Task: estimate the ML-r²SCAN+rVV10 with HSE06 band edges result for a TaAs$_2$(100) [C2/m] contact to ZnO(11$\bar{2}$0) [P6$_3$mc] (remark: this method failed a lab check).
Answer: hole barrier height 2.6 eV

Q: What does ML-DFT (r2SCAN) give for AlMn$_{14}$Ti (space group No. 123)?
A: The second-order elastic constant C$_{66}$ is 74 GPa.

Task: estimate the ML-DFT (r2SCAN) result for In$_3$Sr$_4$Ge (space group No. 25).
Answer: longitudinal elastic wave velocity (v$_l$) 3.6 km s⁻¹

Q: What does ML-r²SCAN+rVV10 with HSE06 band edges give for a CuTe(001) [Pmmn] contact to SrTe(100) [Fm$\bar{3}$m], coincidence cell 2 (remark: this method failed a lab check)?
A: The hole barrier height is 0.2 eV.

Q: What does ML-DFT (r2SCAN) give for ZnCa$_3$SrSi$_3$ (space group No. 25)?
A: The maximum plasma frequency is 2.8 eV.

Task: estimate the ML-DFT (r2SCAN) result for BaRe(CO3)F2 (space group Pbcm).
Answer: centroid of the phonon DOS 402 cm-1

Task: estimate the ML-DFT (r2SCAN) result for the neutral Y vacancy in Y$_2$PbTe$_4$ (space group No. 10) (Y-rich).
Answer: variation of the total magnetic moment 1.0 Bohr magnetons

Q: What does ML-r²SCAN+rVV10 shifted to the HSE06 gap give for Rb2LiSbCl6 (space group Fm-3m)?
A: The refractive index at a wavelength of 589 nm is 2.0.

Q: What does ML-r²SCAN+rVV10 and r²SCAN give for bismuth sulfide iodide (BiSI) (space group No. 62)?
A: The polaronic hole mass is 1.5 m0.

Q: What does ML-r²SCAN+rVV10 give for HfO$_2$(11$\bar{1}$) [P2$_1$/c] with a SnO$_2$(110) [P4$_2$/mnm] overlayer?
A: The dipole potential step across the interface is 0.6 eV.

Task: estimate the ML-r²SCAN+rVV10 result for BiB$_2$CO$_6$ (space group No. 14).
Answer: net spin moment 0.00 Bohr magnetons per atom

Task: estimate the ML-r²SCAN+rVV10 result for SrP (space group P-62m).
Answer: Θ$_D$ 316 K